Bi6Te7IrPt7 in P2/m / ML-HSE06 / estimated band gap 0.00 eV
Ra2HfSnO6 in Ccce / ML-GW (G₀W₀@HSE06) / estimated band gap 5.95 eV
BaMn(TeO4)2 in R-3 / ML-HSE06 / estimated band gap 2.56 eV
VPH12C4N2O10 in P-1 / ML-HSE06 / estimated band gap 4.08 eV
Na2TeSeF10 in Pnma / ML-HSE06 / estimated band gap 6.08 eV
C10H10BrF6N2P in P21/c / ML-HSE06 / estimated band gap 4.62 eV
CsNa2AsF6 in R3 / ML-HSE06 / estimated band gap 6.35 eV
CaZn5Ga2F18 in P1 / ML-HSE06 / estimated band gap 6.51 eV
TlSnF3 in P212121 / ML-HSE06 / estimated band gap 4.04 eV
CaCrIO6 in P312 / ML-HSE06 / estimated band gap 3.67 eV
Gd8Cr7O24 in P-1 / ML-HSE06 / estimated band gap 1.35 eV
Hf8Sc16Te18Ru3 in I4/m / ML-HSE06 / estimated band gap 0.00 eV
LiGa2SbSe2 in I-4m2 / ML-G0W0 with spin-orbit coupling / estimated band gap 1.33 eV
Mn4SnBi3 in P63/mmc / ML-HSE06 / estimated band gap 0.00 eV
Na2AlIO6 in R3 / ML-GW (G₀W₀@r2SCAN) / estimated band gap 5.93 eV
Te11ScGe11O33(CO3) in P1 / ML-HSE06 / estimated band gap 1.03 eV
NaNbO3 (sodium niobate) in Pbcm / ML-HSE06 / estimated band gap 3.85 eV
Np3O7F in Cmmm / ML-HSE06 / estimated band gap 2.48 eV
Zn3Co3SnGeSb4O4 in P-1 / ML-HSE06 / estimated band gap 0.00 eV
Ca2YMoO5N in Cmc21 / ML-HSE06 / estimated band gap 4.37 eV
LiZn2AlS4 in I-4 / ML-HSE06 / estimated band gap 4.08 eV
Fe2O(AsO4) in P2/c / ML-HSE06 / estimated band gap 1.27 eV
ordered K0.5Cs0.5Cu3S2 in Cm / ML-DD-r2SCANH with spin-orbit coupling / estimated band gap 1.69 eV
Na7SrSi8O7N9 in P1 / ML-QSGW / estimated band gap 7.00 eV